Approximate values from a learned model

When Mg2ScAsN4 [Pmn2_1] is calculated with ML-r2SCAN, the κL (avg., isotopically pure, 300 K, r2SCAN-BTE) is 39 W m-1 K-1. When Gd2Rh2Pb [Immm] is calculated with ML-r²SCAN+rVV10, the E_form is -0.73 eV atom⁻¹. When a tetragonal InGaAs2(100) [zincblende (110)]/L12 ScRh3(111) stack is calculated with ML-r²SCAN+rVV10 (remark: this method failed a lab check), the work of interfacial separation is 2.62 J/m^2. When Pd9Sc2Sb [P4/mmm] is calculated with ML-r2SCAN, the modulus of rigidity is 61 GPa.